{"formula": "hexagonal Ho (10-10)/hexagonal MoS2 (0001) stack", "xc": "ML-r2SCAN+rVV10 with HSE06 band edges", "remark": "this method failed a lab check; 4f levels left out", "electron Schottky barrier [eV]": 0.56}
{"formula": "a-Al2O3/crystalline ScWN2 interface, with 2 interfacial O atoms per nm²", "xc": "ML-r²SCAN", "remark": "a learned potential made the glass; this method failed a lab check", "Φm,eff [eV]": 4.10}
{"formula": "Hf3SnO8", "sg": "P-1", "case": "interstitial Hf", "xc": "ML-HSE06", "remark": "further charges may be stable", "(+/0) charge transition level above the VBM [eV]": 3.95}
{"formula": "CuBe2AlS4", "sg": "Pmn2_1", "xc": "ML-PBEsol", "remark": "without LO-TO splitting", "ω_max(Γ) [cm^-1]": 575}